Approximate values from a learned model for materials that may not exist

[ML-DFT-r2SCAN] Y3Ga7IrOs (space group P-6m2, #187): estimated bandgap = 0.0 eV
[ML-DFT-r2SCAN] BaCuAg (space group I-4m2, #119): estimated bandgap = 0.0 eV